Estimates, from a fitted model

ML-estimated volume per atom [Å³]
ScNa₃P₂O₈ (P2₁/c, monoclinic): 12.0
BaV₂H₈CN₂O₅: 10.2
H₃CuO₅N: 9.9
Ag₄Tl₃Te₄: 27
FeMn₂H₆: 7.2
NiGa2O3F2: 10.5
NiRb₂Br₄: 35
Co₃TiLiP₃S₅: 15.2
NiNaF₆: 11.9
Na3B6HO10: 10.5
Sn₂Tb₃S₈I: 24
LuSr₂SbO₆: 13.7
MgNaN (Pnma, orthorhombic): 13.6
Ta₃Ca₂CsS₁₀: 25
InTaSr₄O₈: 14.6
NaFeSe2: 24
CdB₂Se₆ (Cmce, orthorhombic): 23
GdCoTe0.5936S2.3744: 20
LuNiGe: 16.7
BaCs₂As₂O₇: 19.3
Ag₂MnPd (P2₁/c, monoclinic): 16.1
KDyO2: 16.1
SrYGe4N7: 13.1
C₄Se₂ClBrN₂: 20